Estimated by a model fitted to DFT

According to ML-estimated HSE06, I on O's site next to interstitial Fe in α-quartz GeO2 (P3121) has an E_b (> 0 is attractive) for neutral defects of 0.46 eV.

At the ML-estimated HSE06 level, an In–Ba defect pair (InHf–BaHf) in ZrHfO4 (No. 7) (ordered alloy) shows an E_b (> 0 is attractive) for (Ba_Hf-In_Hf)^{-} formed from Ba_Hf^{0} + In_Hf^{-} of 0.53 eV.

According to ML-HSE06, Mg on Al's site next to Se on O's site in alpha-Al2O3 (R-3c) has an E_b (> 0 is attractive) for (Mg_Al-Se_O)^{4+} formed from Mg_Al^{+} + Se_O^{3+} of 2.09 eV.

According to ML-estimated HSE06, Ca on C's site next to Te on Si's site in 4H-SiC (P63mc) has an E_b (> 0 is attractive) for Fermi energy at mid-gap of 2.34 eV.

According to ML-estimated HSE06, a Fe–Sr defect pair (Fe_i–Sr_Ga) in zincblende GaAs (No. 216) (remark: shallow levels aren't counted) has an ε(+/0) − E_v of 0.08 eV.

At the ML-HSE06 level, a W–La defect pair (WZr–LaZr) in monoclinic ZrO2 (No. 14) shows an E_b (> 0 is attractive) for (La_Zr-W_Zr)^{-} formed from La_Zr^{-} + W_Zr^{0} of 0.18 eV.

At the ML-estimated r²SCAN level, interstitial Pd (Pd_i) diffusion in BAs (No. 216) (zinc-blende, q=+1) shows a migration barrier of 1.24 eV.

According to ML-HSE06, a H–Se defect pair (H_i–Se_Si) in c-Si (remark: shallow levels aren't counted) has an ε(+/0) − E_v of 1.04 eV.

According to estimated HSE06, Mn on Hf's site next to Si on Hf's site in monoclinic HfO2 (P21/c) (remark: shallow levels aren't counted) has an ε(-/2-) − E_v of 2.79 eV.

At the surrogate HSE06 level, a vacancy–Ga defect pair (VIn–GaP) in cubic InP (No. 216) (remark: shallow levels aren't counted) shows an ε(3+/2+) − E_v of 0.07 eV.

According to ML-r²SCAN, Cd migration by the interstitial mechanism in C (Fd-3m) (diamond-cubic, charge 0) has a migration barrier of 4.36 eV.

At the ML-HSE06 level, a Na–F defect pair (Na_i–F_i) in α-quartz SiO2 (No. 154) shows an E_b (> 0 is attractive) for (F_i-Na_i)^{2-} formed from F_i^{-} + Na_i^{-} of -0.08 eV.

At the estimated HSE06 level, a F–Li defect pair (F_i–Li_Y) in C-type Y2O3 shows an E_b (> 0 is attractive) for neutral defects of 1.52 eV.

At the surrogate HSE06 level, a Ti–Lu defect pair (TiSi–LuSi) in sinoite (Si2N2O) shows an E_b (> 0 is attractive) for (Lu_Si-Ti_Si)^{0} formed from Lu_Si^{0} + Ti_Si^{0} of 0.44 eV.

At the surrogate HSE06 level, Ca on Si's site next to Mg on Si's site in β-Si3N4 (P63/m) (remark: shallow levels aren't counted) shows an ε(-/2-) − E_v of 1.77 eV.

At the ML-HSE06 level, Ge on Al's site next to Mn on Al's site in wurtzite AlN (P63mc) shows an E_b (> 0 is attractive) for (Ge_Al-Mn_Al)^{0} formed from Ge_Al^{+} + Mn_Al^{-} of 0.6 eV.

At the estimated HSE06 level, a Se–S defect pair (SeO–SO) in cubic Sc2O3 shows an E_b (> 0 is attractive) for (S_O-Se_O)^{-} formed from S_O^{-} + Se_O^{0} of 0.41 eV.

According to surrogate HSE06, O on Ge's site next to interstitial Li in diamond-cubic Ge (Fd-3m) (remark: shallow levels aren't counted) has an E_c − ε(+/0) of 0.34 eV.

At the surrogate r²SCAN level, interstitial S (S_i) diffusion in YF3 (No. 62) (orthorhombic, q=+2) shows a migration barrier of 1.22 eV.

According to ML-r²SCAN, I migration by the interstitial mechanism in TiO2 (I41/amd) (anatase, charge +1) has a migration barrier of 1.08 eV.

According to estimated HSE06, Ta on B's site next to interstitial Co in h-BN (P63/mmc) has an E_b (> 0 is attractive) for (Ta_B-Co_i)^{-} formed from Ta_B^{-} + Co_i^{0} of 3.41 eV.

At the ML-estimated HSE06 level, a H–Se defect pair (H_i–Se_O) in ZnGaInO4 (No. 10) (ordered alloy) shows an E_b (> 0 is attractive) for neutral defects of 0.14 eV.

At the surrogate HSE06 level, Se on O's site next to interstitial Cu in HfSiO4 (I41/amd) shows an E_b (> 0 is attractive) for (Se_O-Cu_i)^{4+} formed from Se_O^{2+} + Cu_i^{2+} of -0.95 eV.

According to ML-HSE06, a Mn–Mn defect pair (MnGa–MnGa) in wurtzite GaN (No. 186) (remark: shallow levels aren't counted) has an ε(+/0) − E_v of 0.85 eV.